Rough figures, taken from calculations and perturbed at random.

The approximate HSE06 result for the Ec − ε(+3/+1) of a substitutional bismuth atom adjacent to a silicon interstitial in diamond cubic silicon (Fd-3m, cubic) is 0.82 eV.
If approximate HSE06 is used for diffusion of oxygen-site fluorine via oxygen vacancies in alumina (C2/m, monoclinic, θ-phase, +1 charge state) (remark: At the highest saddle the closed shell isn't the lowest electronic state), the resulting migration barrier along [0 1 0] is 3.53 eV.
Entry for C on Al's site next to Zn on Al's site in α-Al2O3 (R-3c): approximate r2SCAN ε(+1/0) − Ev = about 0.40 eV.
For Bi on Ge's site next to Sn on Ge's site in diamond-cubic Ge (Fd-3m), we find the approximate HSE06 Eb for neutral pair from neutral constituents (isolated defects minus complex) to be about 0.09 eV.
At the approximate PBE0 level, the Eb for (O(N)-V(Si))^{×} formed from O(N)^{•} + V(Si)′ (isolated defects minus complex) for an oxygen antisite on the nitrogen site adjacent to a silicon-site vacancy in sinoite (disilicon dinitride oxide) (remark: O_N–v_Si can rearrange into a lower defect; v_Si can rearrange into a lower defect) is about 3.32 eV.
Estimated conduction band step from Lu2SiO5 to CsS for an orthorhombic CsS(101)/monoclinic LSO(20-1) heterostructure (approximate r2SCAN+rVV10 with HSE06 band edges): about -2.16 eV.
The approximate r2SCAN+rVV10 with HSE06 band edges functional places the valence band step from CdSe to Sr2ZnN2 for a tetragonal Sr2ZnN2(001)/cubic cadmium selenide (100) heterostructure at about 1.5 eV.
For As substituting for Ge or Si at the Si0.75Ge0.25/Si(001) heterointerface (1.69×10¹⁴ cm⁻²) (remark: the alloy is an ordered stand-in), approximate HSE06 gives the interfacial segregation energy relative to bulk Si0.75Ge0.25 as 0.04 eV.
Within the approximate HSE06 + spin-orbit coupling approximation, the n-SBH change for a substitutional sulfur impurity at the amorphous-Hf0.50Si0.50-on-Si contact (sample 4, atomic plane 1, Si site 3, first shell of 1 Hf and 4 Si) takes the value about 0.27 eV.
Applied to a Σ11(113) grain boundary in rhodium with boron occupying interstitial position 1, approximate r2SCAN gives the segregation energy per defect as about -1.04 eV.
If you need the metastable Ec − ε(+1/0) for an arsenic dopant on a germanium site adjacent to an oxygen-site vacancy in tetragonal germanium dioxide, approximate HSE06 gives about -0.4 eV.
